Q: What does ML-r2SCAN give for amorphous Sb56Te25Se19 (remark: a learned potential made the glass)?
A: The static relative permittivity εr is 41.8.

Q: What does ML-r2SCAN give for a-Co–Ta–B (69 at.% Co, 17 at.% Ta and 14 at.% B) (remark: a learned potential made the glass; the modulus is about 15% above a fully relaxed glass's)?
A: The modulus of elasticity is 182 GPa.

Task: estimate the ML-r2SCAN result for Mg5 Pt2 Ti5 (space group P-6m2).
Answer: formation enthalpy -0.32 eV per atom

Task: estimate the ML-r²SCAN+rVV10 result for S5 Sb1 Sc6 (space group C2/m).
Answer: formation enthalpy -1.94 eV per atom

Task: estimate the ML-HSE06 result for Mn3Bi2Nb(PO4)6 (space group P1).
Answer: predicted band gap 2.04 eV

Q: What does ML-r²SCAN+rVV10 give for monolayer ZrNCl on As(0001)?
A: The energy per unit area to separate the interface into unrelaxed slabs is 0.22 J m-2.

Task: estimate the ML-HSE06, on the structure from r²SCAN result for Mo1 N3 O3 Sc2 Sm1 (space group P2_1).
Answer: ε∞ (HSE06) 6.34

Q: What does ML-r2SCAN give for Cd1 Li1 O4 P1 (space group Pna2_1) (300 K)?
A: The lattice thermal conductivity κ_pure of isotopically pure material is 3.3 W/mK.

Q: What does ML-r²SCAN+rVV10 give for non-crystalline Zr0.71Hf0.17Ba0.12Ox (remark: a learned potential made the glass)?
A: The modulus of elasticity is 118 GPa.

Task: estimate the ML-HSE06 result for B2 Mo2 N7 Si1 Sr1 Zn1 (space group Pm).
Answer: predicted band gap 0.25 eV

Q: What does ML-r2SCAN give for Ti6TaSnO (space group Pmn21)?
A: The formation enthalpy is -0.76 eV per atom.

Q: What does ML-PBEsol give for H1 Ni2 Rh2 (space group P4/mmm)?
A: The compression modulus is 245 GPa.